Estimates, from a fitted model

# ML-estimated melting temperature [kelvin]; ML-estimated heat of formation [eV per atom]; ML-estimated highest phonon frequency [cm⁻¹]; ML-estimated volume per atom [Å³ per atom]; ML-estimated linear thermal expansion coefficient [10⁻⁶ K⁻¹]
CrAgAs2S6: 920 -0.34 450 21 14.9
TeSnAs2: 840 -0.13 175 27 14.3
Ce2.9Nd0.1InC0.934N0.025: 1500 -0.52 343 27 9.8
RuBr4 (I41/amd): 480 -0.40 307 29 30.2
Cd0.2Mg0.8O: 2400 -2.71 548 10.1 11.6
YF: 1700 -2.86 317 17.7 15.2
BaCdSe4Si: 1300 -1.20 437 29 12.8
FeSb3I9Cl27: 390 -0.55 403 31 31.3
Ba0.96Co0.04O1.968: 1500 -2.18 853 16.7 21.6
TaAg2: 1500 0.19 188 16.9 11.4
Sr2ZnAs2 (Ibam, No. 72): 1600 -1.04 210 27 14.7
ScBr: 1400 -1.45 238 25 21.3
BaTl: 1100 -0.51 70.5 37 22.1
TlBSe2: 910 -0.31 829 23 14.6
TmB4W: 2700 -0.66 859 10.4 6.6
RbBr0.95Cl0.05: 930 -2.04 102 40 39.2